Output of a DFT surrogate for real and hypothetical materials (not first-principles results).

[ML-r²SCAN+rVV10] glassy Ge0.42In0.29Nb0.17Sn0.12Ox (remark: a learned potential made the glass): Young's modulus E = 85 GPa
[ML-r2SCAN] melt-quenched amorphous Al0.56Fe0.29Mo0.15 (remark: a learned potential made the glass; the modulus is about 15% above a fully relaxed glass's): Young's modulus E = 135 GPa
[ML-r²SCAN+rVV10] glassy P0.4Ge0.31Te0.29 (remark: a learned potential made the glass): Young's modulus E = 33.2 GPa
[ML-r2SCAN] glassy B0.61Co0.21Nb0.18 (remark: a learned potential made the glass; the modulus is about 15% above a fully relaxed glass's): Young's modulus E = 259 GPa
[ML-r²SCAN+rVV10] glassy La0.57Zr0.27Si0.16Ox (remark: a learned potential made the glass): Young's modulus E = 91 GPa
[ML-r²SCAN+rVV10] Hf0.62Te0.38O1.56N0.3 glass (remark: a learned potential made the glass): Young's modulus E = 100 GPa
[ML-r²SCAN+rVV10] glassy S0.85Ag0.13La0.02 (remark: a learned potential made the glass): Young's modulus E = 19.0 GPa
[ML-r²SCAN+rVV10] glassy Al0.51Si0.33P0.16Ox (remark: a learned potential made the glass): Young's modulus E = 85 GPa
[ML-r²SCAN+rVV10] amorphous Si58Ti21Al21 oxide (remark: a learned potential made the glass): Young's modulus E = 74 GPa
[ML-r²SCAN+rVV10] glassy K0.69Ba0.18Si0.13Ox (remark: a learned potential made the glass): Young's modulus E = 29.8 GPa
[ML-r²SCAN+rVV10] glassy Hf0.45Zr0.29Al0.26Ox (remark: a learned potential made the glass): Young's modulus E = 148 GPa
[ML-r²SCAN+rVV10] glassy Nb0.76Bi0.24Ox (remark: a learned potential made the glass): Young's modulus E = 62 GPa
[ML-r²SCAN+rVV10] amorphous Si35H65 at 1.951 g/cm³ (remark: a learned potential made the glass): Young's modulus E = 58 GPa
[ML-r²SCAN+rVV10] glassy Al0.46Cr0.28H0.14O0.12 (2.292 g/cm3) (remark: a learned potential made the glass): Young's modulus E = 130 GPa
[ML-r²SCAN+rVV10] glassy BH (atomic ratio B:H = 46:54, 2.457 g/cm3) (remark: a learned potential made the glass): Young's modulus E = 377 GPa
[ML-r²SCAN+rVV10] glassy Ta0.7Hf0.27P0.03Ox (remark: a learned potential made the glass): Young's modulus E = 100 GPa
[ML-r²SCAN+rVV10] glassy Te0.49Ge0.2S0.2Se0.11 (remark: a learned potential made the glass): Young's modulus E = 17.8 GPa
[ML-r²SCAN+rVV10] glassy B0.61Pb0.39 (2.368 g/cm3) (remark: a learned potential made the glass): Young's modulus E = 80 GPa
[ML-r2SCAN] melt-quenched amorphous Fe0.44Co0.23Ni0.19P0.14 (remark: a learned potential made the glass; the modulus is about 15% above a fully relaxed glass's): Young's modulus E = 144 GPa
[ML-r²SCAN+rVV10] amorphous Si64Fe36 oxide (remark: a learned potential made the glass): Young's modulus E = 62 GPa
[ML-r²SCAN+rVV10] glassy C0.89Al0.11 (3.146 g/cm3) (remark: a learned potential made the glass): Young's modulus E = 604 GPa
[ML-r²SCAN+rVV10] glassy Se0.38As0.35Sb0.27 (remark: a learned potential made the glass): Young's modulus E = 21.3 GPa
[ML-r²SCAN+rVV10] amorphous Ga85Si10Zn5 oxide (remark: a learned potential made the glass): Young's modulus E = 107 GPa
[ML-r2SCAN] melt-quenched amorphous Zr0.61Fe0.2Nb0.12Ta0.07 (remark: a learned potential made the glass; the modulus is about 15% above a fully relaxed glass's): Young's modulus E = 72 GPa